Properties predicted by machine learning for possibly hypothetical materials (not first-principles results):

Q: What does ML-r2SCAN+U on a learned potential's paths give for Li migration by the vacancy mechanism in LiZnFeF6 in P321 (charge: 1, path: the easiest)?
A: The migration barrier is 0.73 eV.

Q: What does ML-HSE06 on a learned potential's paths give for migration of the Zn vacancy in trigonal Zn$_{4}$Ta$_{2}$O$_{9}$ in No. 165 (ion charge: 2, path: the easiest)?
A: The migration barrier is 0.70 eV.